Neural-network predictions.

We ran ML-r²SCAN on Nb₁₂Cu₃Ti in Pmmm and found that its luminous transmittance T_lum for a 10 nm thin film is 15.2 %.